Neural-network predictions (not simulated directly).

Formula	Symmetry	Case	Functional	Remark	Result
tetragonal Sr$_2$MgTeO$_6$	No. 85	calculated at 300 K	ML-r2SCAN	-	isotope-pure lattice thermal conductivity (LTC) 2.8 W/m·K
tetragonal Zr$_2$TiPd$_4$Sb$_4$	No. 121	-	ML-r2SCAN	-	B$_0$ 111 GPa
Tc3Ti on amorphous SiO2	-	-	ML-r2SCAN	a learned potential made the glass	unrelaxed interfacial separation energy per unit area 2.0 J m⁻²
(0001) hexagonal Zr$_3$Co$_2$PtAl$_3$ surface	No. 189	-	ML-r2SCAN	-	vacuum work function 3.8 eV
(211) cubic IrAl$_{12}$ surface	No. 204	-	ML-r2SCAN	-	vacuum work function 4.2 eV
rhombohedral BaTiO$_3$	No. 160	Al interstitial	an ML model of the study of a defect (r2SCAN, against HSE06's band edges, with one trapped carrier's self-interaction removed)	further charges may be stable	energy of formation of the defect with the Fermi energy at the gap centre, in the growth limit that favours it 0.1 eV
triclinic GdTmGe$_2$B$_2$O$_{10}$	No. 2	-	ML-r2SCAN	-	effective mass of electrons 0.6 m_e
(110) cubic PrCrF$_6$ surface	No. 225	-	ML-r2SCAN+U	-	γ$_{surf}$ 0.7 J m⁻²